Estimates from a network trained on simulations for real and hypothetical materials.

Compound & Space group & Case & Theory & Remark & Result \\
\hline
In₀.₁₈₇₅Al₀.₁₈₇₅Ga₀.₆₂₅N/Al₀.₈₁₂₅In₀.₁₈₇₅N heterojunction on In₀.₀₆₂₅Al₀.₆₈₇₅Ga₀.₂₅N(0001) & - & - & ML-HSE06 + SOC & this method failed a lab check & conduction band offset (In₀.₁₈₇₅Al₀.₈₁₂₅N relative to In₀.₁₈₇₅Al₀.₁₈₇₅Ga₀.₆₂₅N) 0.63 eV \\
Sr₂Ge₂As₃P & C2, #5 & point defect V_Ge & ML-DFT-HSE06 & further charges may be stable & (+/0) level relative to the valence band maximum 0.22 eV \\
Al₃Cu electrode on HfO₂ & - & - & ML-DFT-r2SCAN & a learned potential made the glass & work per unit area to separate the interface without relaxation 1.97 J/m² \\
cubic YN(100) covered by TaN(101̄1) (P6̄2m) & - & - & ML-r2SCAN+rVV10 with HSE06 band edges & this method failed a lab check & Schottky barrier height for electrons -0.19 eV \\